# Values estimated by a neural network for possibly hypothetical materials (not first-principles results)

Crystal & Symmetry & Functional & Below-bandgap Fresnel reflectance \\
\hline
Cs3BiAs6Se12 & P-3 & ML-r2SCAN and r2SCAN+rVV10 & 0.203 \\
orthorhombic AlLa₃Po₆ & Cmc2₁ & ML-HSE & 0.260 \\
orthorhombic CuCaLi₂₁Ba₁₄P₇N₂₉ & Imm2 & ML-r²SCAN & 0.147 \\
rhombohedral MnZnTeS & R3m & ML-r2SCAN+rVV10 and HSE06 & 0.177 \\
monoclinic Pa₃AlO₉ & C2/c & ML-HSE & 0.116 \\
monoclinic Cr₂GaRbO₈ & C2/m & ML-r²SCAN & 0.082 \\
tetragonal Cr₂NbGd₃S₄O₈ & I4₁22 & ML-r2SCAN+U and HSE06 & 0.164 \\
Ga2Mo4O15 & P21/c & ML-HSE & 0.082 \\
orthorhombic AgBCl₄ & Pnma & ML-HSE & 0.0680 \\
rhombohedral ScCoCa₃O₆ & R-3c & ML-r2SCAN+U and HSE06 & 0.114 \\
cubic ordered ThZr₀.₅Ti₀.₅WSe₄O₃ & P2₁3 & ML-r²SCAN & 0.215 \\
trigonal MnInB₂F₈ & P-3m1 & ML-HSE & 0.073 \\